{"formula": "tetragonal Al₃AgAs₂Te₂", "sg": "P4̄m2, tetragonal", "xc": "ML-r2SCANh", "total (electronic + ionic) dielectric constant": 9.4}
{"formula": "dittmarite-type KNiPO₄·H₂O", "xc": "ML-r2SCAN+U and HSE06", "ε∞": 2.63}
{"formula": "largely disordered ScRu/a-ZrO₂, interfacial oxygen 2 nm⁻²", "xc": "ML-r2SCAN", "remark": "a learned potential made the glass", "rigid work of separation [J/m²]": 4.86}
{"formula": "monoclinic NpAg₂K₂Se₄", "sg": "C2/m, monoclinic", "xc": "ML-r2SCAN+rVV10", "me* [m₀]": 6.4}
{"formula": "orthorhombic TiAl₂O₅", "sg": "Pnma, orthorhombic", "case": "Co_Al", "xc": "ML-r2SCAN with HSE06 band edges", "remark": "further charges may be stable", "(0/−1) thermodynamic transition level above the valence band edge [eV]": 2.82}
{"formula": "Cu₃Au (111) bonded to HfO₂ (1̄11) (baddeleyite structure)", "xc": "ML-r2SCAN+rVV10", "remark": "this method failed a lab check", "ideal work of separation [J/m²]": 0.94}
{"formula": "orthorhombic HgCu₂GeS₄", "sg": "Pmn2₁, orthorhombic", "case": "Lu_Ge", "xc": "ML-HSE06", "remark": "further charges may be stable", "(+1/0) thermodynamic transition level above the valence band edge [eV]": 0.05}
{"formula": "orthorhombic Cd₂TlBr₅ (010)", "sg": "Imm2, orthorhombic", "xc": "ML-r2SCAN+rVV10", "γ_surf [J/m²]": 0.24}
{"formula": "skutterudite Co₂Ge₃Se₃", "xc": "ML-r2SCAN", "G-modulus [GPa]": 78}
{"formula": "AgSb6AuS4", "sg": "R32", "xc": "ML-r2SCAN", "G-modulus [GPa]": 13.1}
{"formula": "tetragonal ZnCuSe₂", "sg": "I4̄2d, tetragonal", "case": "V_Cu⁰, Cu-rich", "xc": "ML-r2SCAN", "formation energy [eV]": 1.60}
{"formula": "melt-quenched amorphous Ge₄₅Se₄₅Te₁₀", "xc": "ML-r2SCAN with HSE06's shift", "remark": "a learned potential made the glass; this method failed a lab check", "predicted Tauc band gap [eV]": 0.87}
{"formula": "triclinic ScNi₃GePt", "sg": "P1̄, triclinic", "xc": "ML-r2SCAN", "plasma frequency [eV]": 3.29}
{"formula": "a-SiO₂/a-HfO₂ interface with Ba–Yb oxide interlayer (cation ratio 75:25)", "xc": "ML-r2SCAN", "remark": "a learned potential made the glass; this method failed a lab check; the HfO2 is largely crystalline", "shift in threshold voltage [V]": -1.164}
{"formula": "rhombohedral KHoS₂ (0001)/monoclinic Y₂SiO₅ (101̄) heterointerface", "xc": "ML-r2SCAN+rVV10 with HSE06 band edges", "remark": "4f levels left out", "valence band offset (KHoS₂ relative to Y₂SiO₅) [eV]": 3.05}
{"formula": "bilayer SbS2", "xc": "ML-r2SCAN+rVV10", "remark": "this method failed a lab check", "W_sep [J/m²]": 0.318}
{"formula": "melt-quenched amorphous Si₀.₅₂Al₀.₄₈OxNy (N/(N+O) = 0.4)", "xc": "ML-r2SCAN", "remark": "a learned potential made the glass", "formation energy E_f [eV per atom]": -2.19}
{"formula": "cubic PtCo₅Se₈", "sg": "F4̄3m, cubic", "xc": "ML-r2SCAN", "formation energy per atom [eV per atom]": -0.32}
{"formula": "triclinic Au₅CuSe₃", "sg": "P1̄, triclinic", "case": "V_Cu⁰, Cu-rich", "xc": "ML-r2SCAN+rVV10", "formation energy [eV]": 0.49}
{"formula": "tetragonal Al₂MgO₃", "sg": "P4/mmm, tetragonal", "xc": "ML-r2SCAN+U", "bulk modulus [GPa]": 166}
{"formula": "crystalline W₃Lu/a-HfSiO₄", "xc": "ML-r2SCAN", "remark": "a learned potential made the glass", "rigid work of separation [J/m²]": 2.80}
{"formula": "cubic AlW₇", "sg": "Im3̄m, cubic", "xc": "ML-r2SCAN", "G-modulus [GPa]": 140}
{"formula": "LaGdSc4Si12N22", "sg": "P21", "xc": "ML-DD-r2SCANH with spin-orbit coupling", "predicted band gap [eV]": 4.84}
{"formula": "tetragonal Ca₉Sr₃Sb₄As₂P₂", "sg": "I4̄, tetragonal", "case": "La_Ca", "xc": "ML-HSE06", "remark": "further charges may be stable", "(+1/0) thermodynamic transition level above the valence band edge [eV]": 1.63}